Machine-learning estimates, not calculations

Fd-3m SrPd2(111) on I4/mcm W5Si3(110) / estimated r²SCAN+rVV10 / work of separation: 2.5 J m-2